A fitted model's guesses (not calculations)

When CdSbHOF5 (P-3m1) is calculated with ML-r²SCAN+rVV10, the hole mass is 5.6 m_e.

We ran ML-r²SCAN with hybrid band edges on the a-Al2Ba2O5–GaAs interface (remark: a learned potential made the glass; this method failed a lab check) and found that its electron barrier is 1.91 eV.

We ran an ML model of the study of adsorption in HSE06 (starting from r²SCAN's structures) on the MgTa2BIr2W(011) surface (P1, #1) and found that its adsorption energy of H by HSE06 is -1.07 eV.

When K3AgSn2O6 (P2_1, #4) is calculated with ML-r2SCAN meta-GGA, the energy of formation is -1.57 eV per atom.

When Zn2CrVSe6 (R3) is calculated with ML-r2SCAN meta-GGA, the plasma frequency is 0.83 eV.

When Gd5Te2O (P3_121, #152) is calculated with ML-r2SCAN meta-GGA, the shear modulus is 32.9 GPa.

We ran ML-r2SCAN meta-GGA on the c-BN (110)–Ta2C interface and found that its interface energy is 3.88 J/m².

When C6H12O4S (P21) is calculated with ML-r2SCAN meta-GGA, the bulk modulus is 12.7 GPa.

When VBe7Ge8Sb16 (P1, #1) is calculated with ML-r2SCAN meta-GGA, the bulk modulus is 56 GPa.

We ran ML-r2SCAN meta-GGA on ZrPtCuZn (F-43m, #216) and found that its plasma frequency is 4.71 eV.

When CsTlBa2I6 (R3, #146) is calculated with ML-r²SCAN+rVV10, the energy of formation is -1.68 eV per atom.

When K2SnF4 (Cc, #9) is calculated with ML-r²SCAN+rVV10, the mean electron mass is 1.35 electron masses.

When YScH2O2 (I-42d, #122) is calculated with ML-r²SCAN0 (remark: without LO-TO splitting), the top optical phonon is 1237 cm⁻¹.

We ran ML-r2SCAN meta-GGA on RbSrBiO3 (P2_13, #198) and found that its hole mass is 9.3 m_e.

We ran ML-r²SCAN with HSE06 band edges on the point defect Al_{Si} in Si3O4N2H2 (I-42m, #121) (remark: further charges may be stable) and found that its transition level above valence band (0/-1) is 2.00 eV.

When MgYON (P4/mmm, #123) is calculated with ML-r2SCAN meta-GGA, the static permittivity is 51.6.

We ran ML-r2SCAN meta-GGA on CeNi2Cu2Al (Cmmm, #65) and found that its plasma frequency is 3.74 eV.

We ran ML-r²SCAN, quasi-harmonic to first order on Pt2Rh2O7 (Fd-3m, #227) and found that its mean linear thermal expansion at 300 K by r2SCAN is 5.1 10⁻⁶/K.

When the ilmenite-type ZnTiO3 (0001)–Cu (111) interface is calculated with ML-r²SCAN+rVV10 with HSE06 band edges, the electron barrier is 2.17 eV.

We ran ML-GW (G0W0 from r²SCAN) on Al3Cu3SiGe2Te3 (Cc, #9) and found that its predicted band gap is 1.03 eV.

We ran ML-HSE06 hybrid DFT on LiMgTiNbO6 (Pc, #7) and found that its electronic permittivity is 4.48.

When Er2CuS (Cmcm) is calculated with ML-r²SCAN+rVV10 (remark: 4f levels left out), the predicted band gap is 0.00 eV.

We ran ML-HSE06 hybrid DFT on Rb8Cu8Mn7TiO16 (P1, #1) and found that its predicted band gap is 1.88 eV.

We ran ML-r2SCAN meta-GGA on Ir3Cu5 (P6_3/mmc, #194) and found that its bulk modulus is 230 GPa.

When the Ag2CdSiS4(100) surface (I-42m, #121) (from the bulk band edges) is calculated with ML-HSE06 hybrid DFT, the ionization potential is 6.45 eV.

We ran an ML model of the study of a defect (r²SCAN+rVV10, against HSE06's band edges) on the point defect La_{i} in Ag2CaSnSe3S (Cm, #8) (remark: further charges may be stable) and found that its defect's formation energy in mid-gap, under the growth that favours it is 3.33 eV.

We ran ML-r2SCAN meta-GGA on SrLa2GeBi2O9 (P-1, #2) (temperature: 300) and found that its mean lattice thermal conductivity with one isotope of each element at 300 K by the Boltzmann equation in r2SCAN is 1.39 W/(m K).

We ran ML-r2SCAN meta-GGA on Fe6NiPd (Cmmm, #65) and found that its plasma frequency is 6.07 eV.

When La6Mo2AsTe3 (C2/m) is calculated with ML-r²SCAN+rVV10, the plasma frequency is 1.78 eV.

When the a-Zr0.9Ba0.1O1.9–Si interface is calculated with ML-r²SCAN with hybrid band edges (remark: a learned potential made the glass; this method failed a lab check), the electron barrier is 1.27 eV.

We ran ML-r²SCAN+rVV10 on glassy HfLuZrON (28.9 at.% Hf, 7.3 at.% Lu, 4.5 at.% Zr, 22.5 at.% O and 36.8 at.% N) (remark: a learned potential made the glass) and found that its Young's modulus is 155 GPa.

We ran ML-HSE06 hybrid DFT on HgBe3Te4 (Pmn2_1, #31) and found that its predicted band gap is 2.15 eV.